Calculated results with some random noise added

* 4H-silicon carbide, Ge–Al defect pair (Ge_Si–Al_Si): approximate HSE06 binding energy (positive if they attract) (Al_Si(-1) + Ge_Si(0) → Al_Si–Ge_Si(-1)) 0.23 eV
* β-gallium(III) oxide, H–F defect pair (Hᵢ–F_O): approximate HSE06 binding energy (positive if they attract) (Fermi level at mid-gap) -0.21 eV
* HZO [Pc], Si–Al defect pair (Si_Hf–Al_Hf), an ordered alloy: approximate HSE06 (remark: some electrons of Al_Hf–Si_Hf(-3) may be the host's own; some electrons of Si_Hf(-2) may be the host's own) binding energy (positive if they attract) (Fermi level at the conduction band's bottom) 0.55 eV
* cubic indium(III) oxide, Zn–Ga defect pair (Zn_In–Ga_In): approximate HSE06 binding energy (positive if they attract) (Ga_In(0) + Zn_In(-1) → Ga_In–Zn_In(-1)) 0.17 eV
* diamond-cubic germanium, H–H defect pair (Hᵢ–Hᵢ): approximate HSE06 binding energy (positive if they attract) (Fermi level at the valence band's top) 1.39 eV
* C [Fd-3m], Be on C's site next to Sn on C's site: approximate HSE06 binding energy (positive if they attract) (Be_C(-2) + Sn_C(0) → Be_C–Sn_C(-2)) -1.11 eV
* monoclinic HfO2 [P21/c], Lu on Hf's site next to Sn on Hf's site: approximate HSE06 binding energy (positive if they attract) (Lu_Hf(-1) + Sn_Hf(-2) → Lu_Hf–Sn_Hf(-3)) -0.34 eV
* zinc-blende InP [F-43m], Zn on In's site next to a vacancy of In: approximate HSE06 (remark: Zn_In–v_In(0) can rearrange into a lower defect; the host may rearrange around Zn_In–v_In(0); Zn_In–v_In can rearrange into a lower defect; v_In(0) can rearrange into a lower defect; the host may rearrange around v_In(0); v_In can rearrange into a lower defect) binding energy (positive if they attract) (between neutral defects) 1.68 eV
* sapphire (aluminum oxide), Zr–C defect pair (Zr_Al–C_O): approximate HSE06 binding energy (positive if they attract) (C_O(+1) + Zr_Al(+1) → C_O–Zr_Al(+2)) 0.26 eV
* zincblende zinc sulphide, Na–Na defect pair (Na_Zn–Na_Zn): approximate HSE06 binding energy (positive if they attract) (between neutral defects) 1.6 eV
* hexagonal lanthana, Si–Si defect pair (Si_La–Si_La): approximate HSE06 (remark: the host may rearrange around Si_La–Si_La(-2)) binding energy (positive if they attract) (Si_La(-1) + Si_La(-1) → Si_La–Si_La(-2)) 0.98 eV
* MgO [Fm-3m], F on O's site next to Sc on Mg's site: approximate HSE06 binding energy (positive if they attract) (F_O(+1) + Sc_Mg(+1) → F_O–Sc_Mg(+2)) -0.3 eV
* IGZO [P2/m], N–Li defect pair (N_O–Li_Zn), an ordered alloy: approximate HSE06 (remark: Li_Zn–N_O(+4) has rearranged away from the named sites; Li_Zn–N_O(+4) may not be converged; N_O(+4) may not be converged) binding energy (positive if they attract) (Li_Zn(0) + N_O(+4) → Li_Zn–N_O(+4)) 0.87 eV
* diamond cubic silicon [Fd-3m], H–Ge defect pair (Hᵢ–Ge_Si): approximate HSE06 binding energy (positive if they attract) (Ge_Si(0) + H_i(-1) → Ge_Si–H_i(-1)) 0.1 eV
* quartz (silica) [P3₂21], Sn–Ge defect pair (Sn_Si–Ge_Si): approximate HSE06 binding energy (positive if they attract) (Fermi level at the valence band's top) -0.21 eV
* monoclinic zirconium dioxide, F–Ca defect pair (F_O–Ca_Zr): approximate HSE06 (remark: the host may rearrange around Ca_Zr(0)) binding energy (positive if they attract) (between neutral defects) 5.02 eV